Estimates from a network trained on simulations for known or invented materials (not first-principles results)

compound  functional  remark  result
WS$_{2}$ monolayer with an a-Sc$_{0.7}$Ca$_{0.3}$O$_{1.35}$ overlayer  ML-r²SCAN with hybrid band edges  a learned potential made the glass; this method failed a lab check  band offset CBM(Sc$_{0.7}$Ca$_{0.3}$O$_{1.35}$) − CBM(WS$_{2}$) 2.95 eV
InGaAs$_{2}$ with an a-InPO$_{4}$ overlayer  ML-r²SCAN with hybrid band edges  a learned potential made the glass; this method failed a lab check  band offset CBM(InPO$_{4}$) − CBM(InGaAs$_{2}$) 1.82 eV
amorphous Nd0.6Al0.4O1.5 on GaN  ML-r²SCAN with hybrid band edges  a learned potential made the glass; this method failed a lab check; 4f levels left out  band offset CBM(Nd$_{0.6}$Al$_{0.4}$O$_{1.5}$) − CBM(GaN) 1.82 eV
amorphous Lu2O3 on AlGaAs2  ML-r²SCAN with hybrid band edges  a learned potential made the glass; this method failed a lab check  band offset CBM(Lu$_{2}$O$_{3}$) − CBM(AlGaAs$_{2}$) 1.08 eV
SiGe with an a-Nb$_{0.6}$Si$_{0.4}$O$_{2.3}$ overlayer  ML-r²SCAN with hybrid band edges  a learned potential made the glass; this method failed a lab check  band offset CBM(Nb$_{0.6}$Si$_{0.4}$O$_{2.3}$) − CBM(SiGe) 0.77 eV
amorphous Mg0.7N0.3O1.45 on GaN  ML-r²SCAN with hybrid band edges  a learned potential made the glass; this method failed a lab check  band offset CBM(Mg$_{0.7}$N$_{0.3}$O$_{1.45}$) − CBM(GaN) 1.83 eV
amorphous La0.9Nb0.1O1.6 on GaN  ML-r²SCAN with hybrid band edges  a learned potential made the glass; this method failed a lab check  band offset CBM(La$_{0.9}$Nb$_{0.1}$O$_{1.6}$) − CBM(GaN) 1.77 eV
amorphous Ho0.7Al0.3O1.5 on Si  ML-r²SCAN with hybrid band edges  a learned potential made the glass; this method failed a lab check; 4f levels left out  band offset CBM(Ho$_{0.7}$Al$_{0.3}$O$_{1.5}$) − CBM(Si) 1.75 eV
4H-SiC with an a-Be$_{0.9}$Si$_{0.1}$O$_{1.1}$ overlayer  ML-r²SCAN with hybrid band edges  a learned potential made the glass; this method failed a lab check  band offset CBM(Be$_{0.9}$Si$_{0.1}$O$_{1.1}$) − CBM(4H-SiC) 2.18 eV
amorphous Al0.9Ti0.1O1.55 on GaP  ML-r²SCAN with hybrid band edges  a learned potential made the glass; this method failed a lab check  band offset CBM(Al$_{0.9}$Ti$_{0.1}$O$_{1.55}$) − CBM(GaP) 1.39 eV
4H-SiC with an a-Ga$_{0.8}$Sr$_{0.2}$O$_{1.4}$ overlayer  ML-r²SCAN with hybrid band edges  a learned potential made the glass; this method failed a lab check  band offset CBM(Ga$_{0.8}$Sr$_{0.2}$O$_{1.4}$) − CBM(4H-SiC) -0.72 eV
amorphous SmHoO3 on GaAs  ML-r²SCAN with hybrid band edges  a learned potential made the glass; this method failed a lab check; 4f levels left out  band offset CBM(SmHoO$_{3}$) − CBM(GaAs) 1.69 eV
amorphous Zr0.9Tm0.1O1.95 on Ge  ML-r²SCAN with hybrid band edges  a learned potential made the glass; this method failed a lab check; 4f levels left out  band offset CBM(Zr$_{0.9}$Tm$_{0.1}$O$_{1.95}$) − CBM(Ge) 2.19 eV
WSe$_{2}$ monolayer with an a-Ti$_{0.7}$Ga$_{0.3}$O$_{1.85}$ overlayer  ML-r²SCAN with hybrid band edges  a learned potential made the glass; this method failed a lab check  band offset CBM(Ti$_{0.7}$Ga$_{0.3}$O$_{1.85}$) − CBM(WSe$_{2}$) -0.07 eV
MoTe$_{2}$ monolayer with an a-Ti$_{0.7}$Al$_{0.3}$O$_{1.85}$ overlayer  ML-r²SCAN with hybrid band edges  a learned potential made the glass; this method failed a lab check  band offset CBM(Ti$_{0.7}$Al$_{0.3}$O$_{1.85}$) − CBM(MoTe$_{2}$) 0.14 eV
GaN with an a-Be$_{0.8}$Ca$_{0.2}$O overlayer  ML-r²SCAN with hybrid band edges  a learned potential made the glass; this method failed a lab check  band offset CBM(Be$_{0.8}$Ca$_{0.2}$O$_{1}$) − CBM(GaN) 2.40 eV
InAs with an a-Sn$_{0.7}$Al$_{0.3}$O$_{1.85}$ overlayer  ML-r²SCAN with hybrid band edges  a learned potential made the glass; this method failed a lab check  band offset CBM(Sn$_{0.7}$Al$_{0.3}$O$_{1.85}$) − CBM(InAs) 0.71 eV
GaSb with an a-Ga$_{0.6}$Si$_{0.4}$O$_{1.24}$N$_{0.31}$ overlayer  ML-r²SCAN with hybrid band edges  a learned potential made the glass; this method failed a lab check  band offset CBM(Ga$_{0.6}$Si$_{0.4}$O$_{1.24}$N$_{0.31}$) − CBM(GaSb) 1.22 eV
amorphous Tm0.7Si0.3S1.65 on 4H-SiC  ML-r²SCAN with hybrid band edges  a learned potential made the glass; this method failed a lab check; 4f levels left out  band offset CBM(Tm$_{0.7}$Si$_{0.3}$S$_{1.65}$) − CBM(4H-SiC) 0.56 eV
MoS$_{2}$ monolayer with an a-Al$_{0.8}$Nd$_{0.2}$O$_{0.91}$N$_{0.39}$ overlayer  ML-r²SCAN with hybrid band edges  a learned potential made the glass; this method failed a lab check; 4f levels left out  band offset CBM(Al$_{0.8}$Nd$_{0.2}$O$_{0.91}$N$_{0.39}$) − CBM(MoS$_{2}$) 2.44 eV
amorphous B0.9Ta0.1O1.6 on InGaSb2  ML-r²SCAN with hybrid band edges  a learned potential made the glass; this method failed a lab check  band offset CBM(B$_{0.9}$Ta$_{0.1}$O$_{1.6}$) − CBM(InGaSb$_{2}$) 3.68 eV
GaSb with an a-GeO$_{2}$ overlayer  ML-r²SCAN with hybrid band edges  a learned potential made the glass; this method failed a lab check  band offset CBM(GeO$_{2}$) − CBM(GaSb) 1.08 eV
GaN with an a-Ti$_{0.7}$Si$_{0.3}$O$_{1.71}$N$_{0.19}$ overlayer  ML-r²SCAN with hybrid band edges  a learned potential made the glass; this method failed a lab check  band offset CBM(Ti$_{0.7}$Si$_{0.3}$O$_{1.71}$N$_{0.19}$) − CBM(GaN) 1.05 eV
4H-SiC with an a-Hf$_{0.8}$Pr$_{0.2}$O$_{1.9}$ overlayer  ML-r²SCAN with hybrid band edges  a learned potential made the glass; this method failed a lab check; 4f levels left out  band offset CBM(Hf$_{0.8}$Pr$_{0.2}$O$_{1.9}$) − CBM(4H-SiC) 0.73 eV
3C-SiC with an a-P$_{0.8}$B$_{0.2}$O$_{2.3}$ overlayer  ML-r²SCAN with hybrid band edges  a learned potential made the glass; this method failed a lab check  band offset CBM(P$_{0.8}$B$_{0.2}$O$_{2.3}$) − CBM(3C-SiC) 3.98 eV
amorphous AlTaO4 on Si  ML-r²SCAN with hybrid band edges  a learned potential made the glass; this method failed a lab check  band offset CBM(AlTaO$_{4}$) − CBM(Si) 0.90 eV
4H-SiC with an a-Si$_{0.9}$Ba$_{0.1}$O$_{1.9}$ overlayer  ML-r²SCAN with hybrid band edges  a learned potential made the glass; this method failed a lab check  band offset CBM(Si$_{0.9}$Ba$_{0.1}$O$_{1.9}$) − CBM(4H-SiC) 2.67 eV
WSe$_{2}$ monolayer with an a-Tb$_{2}$O$_{3}$ overlayer  ML-r²SCAN with hybrid band edges  a learned potential made the glass; this method failed a lab check; 4f levels left out  band offset CBM(Tb$_{2}$O$_{3}$) − CBM(WSe$_{2}$) 2.51 eV
4H-SiC with an a-Al$_{0.7}$P$_{0.3}$O$_{1.8}$ overlayer  ML-r²SCAN with hybrid band edges  a learned potential made the glass; this method failed a lab check  band offset CBM(Al$_{0.7}$P$_{0.3}$O$_{1.8}$) − CBM(4H-SiC) 2.14 eV
amorphous Ga1O1.09N0.27 on InSb  ML-r²SCAN with hybrid band edges  a learned potential made the glass; this method failed a lab check  band offset CBM(Ga$_{1}$O$_{1.09}$N$_{0.27}$) − CBM(InSb) 0.99 eV
MoS$_{2}$ monolayer with an a-Hf$_{0.5}$Zr$_{0.5}$O$_{1.45}$N$_{0.36}$ overlayer  ML-r²SCAN with hybrid band edges  a learned potential made the glass; this method failed a lab check  band offset CBM(Hf$_{0.5}$Zr$_{0.5}$O$_{1.45}$N$_{0.36}$) − CBM(MoS$_{2}$) 1.75 eV
InAs with an a-Al$_{0.7}$Tm$_{0.3}$O$_{1.5}$ overlayer  ML-r²SCAN with hybrid band edges  a learned potential made the glass; this method failed a lab check; 4f levels left out  band offset CBM(Al$_{0.7}$Tm$_{0.3}$O$_{1.5}$) − CBM(InAs) 3.53 eV